interface of Hg0.375Cd0.625S with In0.625Ga0.375P, (001) orientation, at the in-plane lattice constant of In0.5Al0.5As by ML-HSE06+SOC (remark: this method failed a lab check) => valence band offset ΔEv (positive if lower in In0.625Ga0.375P) -0.65 eV
interface of In0.125Al0.5Ga0.375As0.25Sb0.75 with In0.3125Al0.375Ga0.3125As, (001) orientation, at the in-plane lattice constant of InAs by ML-HSE06+SOC (remark: this method failed a lab check) => valence band offset ΔEv (positive if lower in In0.3125Al0.375Ga0.3125As) 0.26 eV
interface of Al0.375Ga0.625P with Al0.25Ga0.75As0.1875P0.8125, (001) orientation, at the in-plane lattice constant of GaP by ML-HSE06+SOC (remark: this method failed a lab check) => valence band offset ΔEv (positive if lower in Al0.25Ga0.75As0.1875P0.8125) -0.24 eV
Al0.0625Ga0.9375As/In0.4375Ga0.5625As0.125Sb0.875 on GaSb(110) by ML-HSE06+SOC (remark: this method failed a lab check) => valence band offset ΔEv (positive if lower in In0.4375Ga0.5625As0.125Sb0.875) -0.43 eV
interface of In0.875Ga0.125As with GaAs0.75Sb0.25, (001) orientation, at the in-plane lattice constant of AlAs0.6875P0.3125 by ML-HSE06+SOC (remark: this method failed a lab check) => valence band offset ΔEv (positive if lower in GaAs0.75Sb0.25) -0.08 eV
interface of In0.875Ga0.125As with In0.375Al0.625As, (001) orientation, at the in-plane lattice constant of GaAs by ML-HSE06+SOC (remark: this method failed a lab check) => valence band offset ΔEv (positive if lower in In0.375Al0.625As) 0.48 eV
interface of AlP0.0625Sb0.9375 with ZnSe0.6875Te0.3125, (110) orientation, at the in-plane lattice constant of GaAs by ML-HSE06+SOC (remark: this method failed a lab check) => valence band offset ΔEv (positive if lower in ZnSe0.6875Te0.3125) 1.14 eV
In0.4375Ga0.5625As/In0.5Al0.5As0.5P0.5 on GaAs(001) by ML-HSE06+SOC (remark: this method failed a lab check) => valence band offset ΔEv (positive if lower in In0.5Al0.5As0.5P0.5) 0.55 eV
interface of In0.4375Ga0.5625As with In0.1875Al0.8125As, (001) orientation, at the in-plane lattice constant of GaAs by ML-HSE06+SOC (remark: this method failed a lab check) => valence band offset ΔEv (positive if lower in In0.1875Al0.8125As) 0.53 eV
interface of In0.8125Ga0.1875As with Al0.5Ga0.5As0.125Sb0.875, (001) orientation, at the in-plane lattice constant of InP by ML-HSE06+SOC (remark: this method failed a lab check) => valence band offset ΔEv (positive if lower in Al0.5Ga0.5As0.125Sb0.875) -0.47 eV
interface of InAs0.8125P0.1875 with Al0.75Ga0.25As0.5Sb0.5, (001) orientation, at the in-plane lattice constant of InP by ML-HSE06+SOC (remark: this method failed a lab check) => valence band offset ΔEv (positive if lower in Al0.75Ga0.25As0.5Sb0.5) -0.02 eV
interface of Al0.1875Ga0.8125As with In0.1875Al0.8125As0.75Sb0.25, (001) orientation, at the in-plane lattice constant of Si0.90625Sn0.09375 by ML-HSE06+SOC (remark: this method failed a lab check) => valence band offset ΔEv (positive if lower in In0.1875Al0.8125As0.75Sb0.25) -0.18 eV
interface of Al0.8125Ga0.1875As with MgS0.9375Se0.0625, (110) orientation, at the in-plane lattice constant of InP by ML-HSE06+SOC (remark: this method failed a lab check) => valence band offset ΔEv (positive if lower in MgS0.9375Se0.0625) 2.11 eV
interface of GaAs0.0625P0.3125Sb0.625 with In0.0625Al0.5Ga0.4375As0.375Sb0.625, (110) orientation, at the in-plane lattice constant of Ge by ML-HSE06+SOC (remark: this method failed a lab check) => valence band offset ΔEv (positive if lower in In0.0625Al0.5Ga0.4375As0.375Sb0.625) 0.07 eV
interface of GaAs0.8125P0.1875 with Al0.125Ga0.875As0.625P0.375, (001) orientation, at the in-plane lattice constant of AlAs0.5P0.5 by ML-HSE06+SOC (remark: this method failed a lab check) => valence band offset ΔEv (positive if lower in Al0.125Ga0.875As0.625P0.375) 0.19 eV
interface of In0.1875Ga0.8125Sb with Cd0.4375Mg0.5625S0.6875Se0.3125, (001) orientation, at the in-plane lattice constant of InP by ML-HSE06+SOC (remark: this method failed a lab check) => valence band offset ΔEv (positive if lower in Cd0.4375Mg0.5625S0.6875Se0.3125) 2.49 eV
interface of GaAs0.5Sb0.5 with Al0.75Ga0.25Sb, (001) orientation, at the in-plane lattice constant of In0.75Al0.25As by ML-HSE06+SOC (remark: this method failed a lab check) => valence band offset ΔEv (positive if lower in Al0.75Ga0.25Sb) 0.01 eV
interface of ZnO with In0.0625Al0.25Ga0.6875N, (0001) orientation, at the in-plane lattice constant of In0.25Al0.75N by ML-HSE06+SOC (remark: this method failed a lab check) => valence band offset ΔEv (positive if lower in In0.0625Al0.25Ga0.6875N) 0.18 eV
interface of In0.0625Al0.0625Ga0.875Sb with Al0.8125Ga0.1875Sb, (001) orientation, at the in-plane lattice constant of GaSb by ML-HSE06+SOC (remark: this method failed a lab check) => valence band offset ΔEv (positive if lower in Al0.8125Ga0.1875Sb) 0.36 eV
interface of In0.3125Ga0.6875As0.375P0.625 with AlAs, (001) orientation, at the in-plane lattice constant of GaAs by ML-HSE06+SOC (remark: this method failed a lab check) => valence band offset ΔEv (positive if lower in AlAs) 0.32 eV
interface of In0.75Ga0.25As0.75Sb0.25 with InAs, (001) orientation, at the in-plane lattice constant of GaSb by ML-HSE06+SOC (remark: this method failed a lab check) => valence band offset ΔEv (positive if lower in InAs) 0.23 eV
interface of InP with ZnSe0.5Te0.5, (001) orientation, at the in-plane lattice constant of ZnTe by ML-HSE06+SOC (remark: this method failed a lab check) => valence band offset ΔEv (positive if lower in ZnSe0.5Te0.5) -0.02 eV
interface of In0.0625Al0.9375As0.6875P0.3125 with AlP, (001) orientation, at the in-plane lattice constant of AlAs0.375Sb0.625 by ML-HSE06+SOC (remark: this method failed a lab check) => valence band offset ΔEv (positive if lower in AlP) 0.17 eV
In0.625Ga0.375As/In0.3125Ga0.6875As on GaAs(001) by ML-HSE06+SOC (remark: this method failed a lab check) => valence band offset ΔEv (positive if lower in In0.3125Ga0.6875As) 0.10 eV
interface of In0.25Al0.75As0.3125P0.6875 with Al0.8125Ga0.1875As, (001) orientation, at the in-plane lattice constant of InP by ML-HSE06+SOC (remark: this method failed a lab check) => valence band offset ΔEv (positive if lower in Al0.8125Ga0.1875As) -0.19 eV
interface of Al0.1875Ga0.8125Sb with In0.375Ga0.625As, (001) orientation, at the in-plane lattice constant of InP by ML-HSE06+SOC (remark: this method failed a lab check) => valence band offset ΔEv (positive if lower in In0.375Ga0.625As) 0.71 eV
interface of InAs with In0.1875Ga0.8125As0.1875Sb0.8125, (001) orientation, at the in-plane lattice constant of In0.75Al0.25As by ML-HSE06+SOC (remark: this method failed a lab check) => valence band offset ΔEv (positive if lower in In0.1875Ga0.8125As0.1875Sb0.8125) -0.58 eV
interface of GaAs0.6875P0.3125 with In0.5Al0.5As, (001) orientation, at the in-plane lattice constant of InP by ML-HSE06+SOC (remark: this method failed a lab check) => valence band offset ΔEv (positive if lower in In0.5Al0.5As) 0.40 eV
interface of In0.625Al0.375As with In0.1875Al0.8125As0.4375Sb0.5625, (001) orientation, at the in-plane lattice constant of In0.625Al0.375As by ML-HSE06+SOC (remark: this method failed a lab check) => valence band offset ΔEv (positive if lower in In0.1875Al0.8125As0.4375Sb0.5625) -0.34 eV
interface of Si0.59375Ge0.40625 with Si, (110) orientation, at the in-plane lattice constant of Ge by ML-HSE06+SOC (remark: this method failed a lab check) => valence band offset ΔEv (positive if lower in Si) 0.21 eV
interface of Si0.8125Ge0.0625Sn0.125 with Si0.9375Ge0.0625, (001) orientation, at the in-plane lattice constant of Si0.9375Ge0.0625 by ML-HSE06+SOC (remark: this method failed a lab check) => valence band offset ΔEv (positive if lower in Si0.9375Ge0.0625) 0.49 eV
interface of ZnO with Al0.25Ga0.75N, (0001) orientation, at the in-plane lattice constant of GaN by ML-HSE06+SOC (remark: this method failed a lab check) => valence band offset ΔEv (positive if lower in Al0.25Ga0.75N) 0.27 eV